Rough figures, taken from calculations and perturbed at random

compound	space group	case	functional	remark	fixed-charge binding energy for C_O(+4) + Ta_Hf(+1) → C_O–Ta_Hf(+5) [eV]
monoclinic HfO2	P21/c	tantalum in place of one hafnium atom beside a carbon atom occupying an oxygen site	approximate HSE06	the host may rearrange around C_O–Ta_Hf(+5); C_O–Ta_Hf(+5) may not be converged	-1.15